Rough figures, taken from calculations and perturbed at random.

According to approximate r2SCAN+rVV10 with HSE06 band edges, the barrier height for electrons going from InSe to Sb2Te2Se for a vertical Sb2Te2Se/InSe heterostructure of monolayers equals about -0.32 eV.
With exchange and correlation described by approximate r2SCAN+rVV10 with HSE06 band edges, the barrier height for electrons going from phosphorene to BN for BN on phosphorene is about 2.5 eV.
This section concerns a vertical PtTeSe/ZrSSe heterostructure of monolayers, whose barrier height for electrons going from ZrSSe to PtTeSe in approximate r2SCAN+rVV10 with HSE06 band edges is about 0.52 eV.
The predicted barrier height for electrons going from PbI2 to BiTeBr for a vertical BiTeBr/PbI2 heterostructure of monolayers, using approximate r2SCAN+rVV10 with HSE06 band edges, is -0.9 eV.
